Properties predicted by machine learning for known or invented materials.

Compound & Method & Result \\
\hline
magnesium aluminate (110)/Bi$_{12}$GeO$_{20}$(110) interface & ML-r²SCAN+rVV10 with HSE06 band edges & VBM of MgAl$_{2}$O$_{4}$ relative to Bi$_{12}$GeO$_{20}$ -1.08 eV \\
YNiSb(110)/magnesium bismuthate (100) interface & ML-r²SCAN+rVV10 with HSE06 band edges & VBM of YNiSb relative to Bi$_{2}$MgO$_{6}$ 1.99 eV \\
Fm-3m BaTe(100) on P3121 Te(10-10), fit 2 & ML-r²SCAN+rVV10 with HSE06 band edges & VBM of BaTe relative to Te -0.36 eV \\
BaHfN$_{2}$(001)/hexagonal boron nitride (0001) interface & ML-r²SCAN+rVV10 with HSE06 band edges & VBM of BaHfN$_{2}$ relative to BN 4.04 eV \\